Estimates for ideal, clean interfaces

ML-predicted r2SCAN+rVV10 gives Fm-3m Pt(110) on P4/mmm MnPd(101) a work of separation of 4.9 J/m².
ML-predicted r2SCAN+rVV10 predicts that I4/mcm SrS2(112) on Pnma SrHfO3(010) has a work of separation of 1.2 J/m².
ML-predicted r2SCAN+rVV10 gives P6_3/mmc Ru(10-10) on Pnma Ru2Si(001) a work of separation of 4.9 J/m².
ML-predicted r2SCAN+rVV10 predicts that Im-3m Fe(110) on C2/m Nb6C5(11-1) has a work of separation of 3.7 J/m².
ML-predicted r2SCAN+rVV10 predicts that Pm-3m TbZn(110) on Fm-3m ScS(100) has a work of separation of 1.4 J/m².
ML-predicted r2SCAN+rVV10 gives Fm-3m Ag(111) on I4/mcm Hf2Ge(112) a work of separation of 2.5 J/m².
ML-predicted r2SCAN+rVV10 gives Cu3Au(111)/BeO(11−20) (remark: this method failed a lab check: a work of adhesion's change between two substrates) a work of separation of 0.7 J/m².
ML-predicted r2SCAN+rVV10 predicts that I4/mmm MoSi2(001) on R-3m CaGa2As2(10-14) (remark: this method failed a lab check: work of separation) has a work of separation of 1.3 J/m².
ML-predicted r2SCAN+rVV10 predicts that Pm-3m RuAl(110) on Pm-3m HoRh(111) has a work of separation of 3.5 J/m².
ML-predicted r2SCAN+rVV10 gives Pm-3m TbHg(110) on Cc Cu2SiS3(010) (remark: this method failed a lab check: work of separation) a work of separation of 2 J/m².
ML-predicted r2SCAN+rVV10 gives P6/mmm VB2(10-11) on Pnma PrScO3(001) (remark: this method failed a lab check: work of separation) a work of separation of 1.7 J/m².
ML-predicted r2SCAN+rVV10 gives Cmcm NiB(010) on I4/mcm Zr2Si(001) a work of separation of 4.2 J/m².
ML-predicted r2SCAN+rVV10 gives Cmcm ZrSi2(010) on Fd-3m YIr2(100) a work of separation of 5 J/m².
ML-predicted r2SCAN+rVV10 predicts that Immm RbO(013) on F-43m InAs(110) has a work of separation of 0.4 J/m².
ML-predicted r2SCAN+rVV10 predicts that I4/mmm In(101) on Fd-3m NdMg2(110) has a work of separation of 1.8 J/m².
ML-predicted r2SCAN+rVV10 predicts that I-4 Zr3Te(100) on R-3m NaTmS2(10-14) (remark: this method failed a lab check: work of separation) has a work of separation of 1.4 J/m².
ML-predicted r2SCAN+rVV10 gives P-6m2 WC(10-11) on Fm-3m MgS(100) (remark: this method failed a lab check: work of separation) a work of separation of 1.8 J/m².
ML-predicted r2SCAN+rVV10 gives Fm-3m PaAs(100) on Fm-3m Pt(110) a work of separation of 4.6 J/m².
ML-predicted r2SCAN+rVV10 gives Pnma IrGe(011) on Cmc2_1 Mg2PN3(100) (remark: this method failed a lab check: work of separation) a work of separation of 1.6 J/m².
ML-predicted r2SCAN+rVV10 gives CuZn(110)/RuO2(110) (remark: this method has passed no lab check, and failed one on pairs that react) a work of separation of 2 J/m².
ML-predicted r2SCAN+rVV10 predicts that Mg(0001)/Ta-terminated tungsten carbide-structured TaN(10−12) (remark: this method has passed no lab check, and failed one on pairs that react) has a work of separation of 2.4 J/m².
ML-predicted r2SCAN+rVV10 predicts that Pm-3m MgPd(110) on Pm-3n V3Si(110) has a work of separation of 3 J/m².
ML-predicted r2SCAN+rVV10 gives TiAl(101) on ZnO(11−20) (wurtzite structure) (remark: this method failed a lab check: a work of adhesion's change between two substrates) a work of separation of 2.6 J/m².
ML-predicted r2SCAN+rVV10 predicts that R-3m Bi(0001) on Pnma Pt3Ge2(100) has a work of separation of 1.4 J/m².
ML-predicted r2SCAN+rVV10 predicts that Fm-3m Ag(100) on P-43m Cu3VS4(100) (remark: this method failed a lab check: work of separation) has a work of separation of 1.1 J/m².
ML-predicted r2SCAN+rVV10 predicts that P6/mmm LaCu2(10-10) on P4_2/mnm CrO2(100) has a work of separation of 3.2 J/m².
ML-predicted r2SCAN+rVV10 predicts that P-6m2 ZrTe(10-10) on P4/nmm CaHCl(001) (remark: this method failed a lab check: work of separation) has a work of separation of 0.4 J/m².
ML-predicted r2SCAN+rVV10 predicts that P2_13 RhSi(100) on I4_1/amd Sn(100) has a work of separation of 1.5 J/m².
ML-predicted r2SCAN+rVV10 predicts that P-3m1 Ge2Sb2Te5(0001) on Fd-3m C(111) has a work of separation of 1.5 J/m².
ML-predicted r2SCAN+rVV10 predicts that Pm-3m ScPd3(110) on P4/mmm MnPt(110) has a work of separation of 3.6 J/m².
ML-predicted r2SCAN+rVV10 predicts that Fm-3m Al(100) on P6_3/mmc Tc(10-10) has a work of separation of 4.2 J/m².
ML-predicted r2SCAN+rVV10 predicts that P4/nmm LaOCl(001) on P4_2/mnm MgSb2O6(001) has a work of separation of 0.6 J/m².